Surrogate-model predictions

- rhombohedral PdCoO2 (01-12)/Ruddlesden-Popper Ba2ZrS4 (110) junction: ML-r2SCAN+rVV10 (remark: this method failed a lab check: work of separation) work of separation 1.18 J/m²
- Pmmn CuTe(001) on P42/nmc Nb4O5(101): ML-r2SCAN+rVV10 work of separation 1.5 J/m²
- fcc Pd (110)/cubic LaMg (110) junction: ML-r2SCAN+rVV10 work of separation 4.36 J/m²
- cubic NbN (100)/hexagonal Hf5Si3 (10-10) junction: ML-r2SCAN+rVV10 work of separation 3.39 J/m²
- antifluorite K2Te (110)/orthorhombic SrSnO3 (001) junction: ML-r2SCAN+rVV10 work of separation 0.84 J/m²
- trigonal Sb2Te (0001)/hexagonal Nb2AlC (0001) junction: ML-r2SCAN+rVV10 work of separation 2.23 J/m²
- hexagonal BeO (10-10)/tetragonal PbF4 (001) junction: ML-r2SCAN+rVV10 work of separation 0.84 J/m²
- orthorhombic CuTe (001)/cubic Mo3Ge (100) junction: ML-r2SCAN+rVV10 work of separation 1.85 J/m²
- B2 ErMg (110)/bcc Cr (111) junction: ML-r2SCAN+rVV10 work of separation 2.79 J/m²
- cubic YB12 (110)/antifluorite Na2O (110) junction: ML-r2SCAN+rVV10 (remark: this method failed a lab check: work of separation) work of separation 2.25 J/m²
- γ-Bi2MoO6 (110)/orthorhombic KCuO2 (010) junction: ML-r2SCAN+rVV10 work of separation 0.59 J/m²
- trigonal Er2O2Se (0001)/hexagonal InGaO3 (0001) junction: ML-r2SCAN+rVV10 work of separation 1.27 J/m²